β-La0.5Ga1.5O3/β-Al0.25Ga1.75O3 on β-Al0.25Ga1.75O3(−201) by an ML model of a dielectric-dependent hybrid + spin-orbit coupling (remark: this method failed a lab check) → electron barrier from the first layer into the second -0.25 eV
β-Ga$_{2}$O$_{3}$/β-AlIn$_{0.25}$Ga$_{0.75}$O$_{3}$ heterojunction, strained to β-In$_{0.25}$Ga$_{1.75}$O$_{3}$ (001) by an ML model of a dielectric-dependent hybrid + spin-orbit coupling (remark: this method failed a lab check) → electron barrier from the first layer into the second 0.54 eV
SrZrO$_{3}$/LaGa$_{0.25}$Sc$_{0.75}$O$_{3}$ heterojunction, strained to NdScO$_{3}$ (001) by an ML model of a dielectric-dependent hybrid + spin-orbit coupling (remark: this method failed a lab check) → electron barrier from the first layer into the second 0.99 eV
PbZrO$_{3}$/PbHfO$_{3}$ heterojunction, strained to Ba$_{0.5}$Sr$_{0.5}$TiO$_{3}$ (001) by an ML model of a dielectric-dependent hybrid + spin-orbit coupling (remark: this method failed a lab check) → electron barrier from the first layer into the second -0.23 eV
β-AlGaO$_{3}$/β-Al$_{1.5}$In$_{0.25}$Ga$_{0.25}$O$_{3}$ heterojunction, strained to β-Al$_{0.5}$In$_{0.25}$Ga$_{1.25}$O$_{3}$ ($\bar{2}$01) by an ML model of a dielectric-dependent hybrid + spin-orbit coupling (remark: this method failed a lab check) → electron barrier from the first layer into the second 0.21 eV
PbHf$_{0.75}$Sn$_{0.25}$O$_{3}$/KNbO$_{3}$ heterojunction, strained to La$_{0.5}$Bi$_{0.5}$InO$_{3}$ (001) by an ML model of a dielectric-dependent hybrid + spin-orbit coupling (remark: this method failed a lab check) → electron barrier from the first layer into the second -1.27 eV
β-Al$_{1.5}$In$_{0.5}$O$_{3}$/β-In$_{0.5}$Ga$_{1.5}$O$_{3}$ heterojunction, strained to β-Ga$_{2}$O$_{3}$ ($\bar{2}$01) by an ML model of a dielectric-dependent hybrid + spin-orbit coupling (remark: this method failed a lab check) → electron barrier from the first layer into the second -1.16 eV
β-Al0.5In0.5ScO3/β-Al0.25Ga1.75O3 on β-Ga2O3(010) by an ML model of a dielectric-dependent hybrid + spin-orbit coupling (remark: this method failed a lab check) → electron barrier from the first layer into the second -0.78 eV
β-Al$_{0.5}$Ga$_{1.5}$O$_{3}$/β-Al$_{0.5}$In$_{0.5}$GaO$_{3}$ heterojunction, strained to β-Al$_{0.25}$Ga$_{1.75}$O$_{3}$ (010) by an ML model of a dielectric-dependent hybrid + spin-orbit coupling (remark: this method failed a lab check) → electron barrier from the first layer into the second -0.63 eV
β-Al$_{1.5}$Ga$_{0.5}$O$_{3}$/β-AlGaO$_{3}$ heterojunction, strained to β-Ga$_{2}$O$_{3}$ (001) by an ML model of a dielectric-dependent hybrid + spin-orbit coupling (remark: this method failed a lab check) → electron barrier from the first layer into the second -0.37 eV
BaSn0.5Ge0.5O3/LaScO3 on GdLuO3(001) by an ML model of a dielectric-dependent hybrid + spin-orbit coupling (remark: this method failed a lab check) → electron barrier from the first layer into the second 3.95 eV
BaTiO3/LaInO3 on Ba0.5Pb0.5TiO3(001) by an ML model of a dielectric-dependent hybrid + spin-orbit coupling (remark: this method failed a lab check) → electron barrier from the first layer into the second 1.65 eV
BiAl0.25Lu0.75O3/BaZr0.75Ti0.25O3 on LaScO3(001) by an ML model of a dielectric-dependent hybrid + spin-orbit coupling (remark: this method failed a lab check) → electron barrier from the first layer into the second -0.28 eV
SrSnO$_{3}$/Ba$_{0.5}$Pb$_{0.5}$SnO$_{3}$ heterojunction, strained to NdScO$_{3}$ (001) by an ML model of a dielectric-dependent hybrid + spin-orbit coupling (remark: this method failed a lab check) → electron barrier from the first layer into the second -0.56 eV
CaZrO$_{3}$/AgTaO$_{3}$ heterojunction, strained to NdGaO$_{3}$ (001) by an ML model of a dielectric-dependent hybrid + spin-orbit coupling (remark: this method failed a lab check) → electron barrier from the first layer into the second -1.97 eV
β-AlIn$_{0.5}$Ga$_{0.5}$O$_{3}$/β-Al$_{0.5}$Ga$_{1.5}$O$_{3}$ heterojunction, strained to β-Ga$_{2}$O$_{3}$ (010) by an ML model of a dielectric-dependent hybrid + spin-orbit coupling (remark: this method failed a lab check) → electron barrier from the first layer into the second 0.44 eV